Machine-learning estimates, not calculations

Q: What does ML-predicted r²SCAN+rVV10 give for the cubic LaZn(110)/fcc cobalt(110) interface?
A: The work of separation is 3.16 J/m².

Task: estimate the ML-predicted r²SCAN+rVV10 result for the titanium disilicide (010) [Fddd]/rhombohedral La4Ti3O12(0001) interface (remark: this method failed a lab check: work of separation).
Answer: work of separation 1.09 J/m²

Task: estimate the ML-predicted r²SCAN+rVV10 result for I41md TaP(001) on P-3m1 BaMg2Sb2(0001) (remark: this method failed a lab check: work of separation).
Answer: work of separation 2.17 J/m²

Q: What does ML-predicted r²SCAN+rVV10 give for the tetragonal titanium aluminide (101)/Ruddlesden-Popper Ba2ZrS4(001) interface (remark: this method failed a lab check: work of separation)?
A: The work of separation is 1.48 J/m².